Provenance: each value below was estimated by a machine-learned model emulating the named method, and none was calculated or measured. Some random noise has been added.

The predicted pairing energy (positive = bound) for neutral pair from neutral constituents for the gold–scandium complex (Auᵢ–Sc_{Si}) in sinoite (disilicon dinitride oxide), using estimated DFT-HSE06, is about 1.8 eV.
What does estimated DFT-HSE06 give for the complex binding energy (neutral pair from neutral constituents, > 0 is attractive) of the complex formed by Ru substituting for Ge and Si substituting for O in rutile germanium(IV) oxide (P42/mnm)? about 1.4 eV.
The binding energy (positive if they attract) (between neutral defects) for the (Ptᵢ–V_{Cd}) defect complex in cadmium telluride, according to estimated DFT-HSE06, is 2.4 eV.
The estimated DFT-HSE06 prediction for the association energy (neutral defects, energy released on pairing) of substitutional Ni on the Zn site neighboring the Ti interstitial (Ni_Zn–Ti_i) in wurtzite ZnO is 3.67 eV.
Estimated DFT-HSE06 binding energy Eb (positive if bound) for neutral pair from neutral constituents for tantalum replacing germanium complexed with molybdenum in an interstitial position in tetragonal GeO2: about 0.4 eV.
For the association energy for neutral defects (> 0 is attractive) for the Li_i–H_N center in zinc-blende boron nitride, the estimated DFT-HSE06 value is 4.0 eV.
In the case of a defect pair of W incorporated on the Zr sublattice and La incorporated on the Zr sublattice (WZr–LaZr) in zircon (ZrSiO4), the binding energy (energy released on pairing) for neutral pair from neutral constituents from estimated DFT-HSE06 is 1.51 eV.
The pairing energy (neutral pair from neutral constituents, positive = bound) for the S$_\text{Te}$-Mn$_\text{i}$ associate in zinc blende cadmium telluride, according to estimated DFT-HSE06, is 0.5 eV.
According to estimated DFT-HSE06, the binding energy of the complex (positive = bound) for neutral pair from neutral constituents for a defect pair of Ca on the Cd site and H on the Te site in CdTe equals about 0.52 eV.
Question: For As on N's site next to Cl on N's site in BN (F-43m), what is the binding energy (> 0 is attractive) for neutral pair from neutral constituents in estimated DFT-HSE06? Answer: 0.6 eV.
